# Estimates from a network trained on simulations for real and hypothetical materials

We ran ML-r²SCAN on Sr2Ag3Sn2 (space group No. 12) and found that its Fermi velocity vF (rms) is 5.97 ×10⁵ m/s.
We ran ML-r²SCAN on Sc6Rh2Sn (space group No. 71) and found that its Fermi velocity vF (rms) is 1.57 ×10⁵ m/s.
When MgAl2Zn2Cu4Pt3 (space group No. 6) is calculated with ML-r²SCAN, the Fermi velocity vF (rms) is 8.4 ×10⁵ m/s.
We ran ML-r²SCAN on Ca4Ga6Cu3Pt11 (space group C2/m) and found that its Fermi velocity vF (rms) is 5.36 ×10⁵ m/s.
We ran ML-r²SCAN on La3Fe8Ge (space group No. 47) and found that its Fermi velocity vF (rms) is 2.13 ×10⁵ m/s.
When Ca2YNi9 (space group No. 166) is calculated with ML-r²SCAN, the Fermi velocity vF (rms) is 2.72 ×10⁵ m/s.
When Mg3Au2Al7 (space group R-3m) is calculated with ML-r²SCAN, the Fermi velocity vF (rms) is 8.7 ×10⁵ m/s.
When TcNiSi2 (space group No. 14) is calculated with ML-r²SCAN, the Fermi velocity vF (rms) is 2.52 ×10⁵ m/s.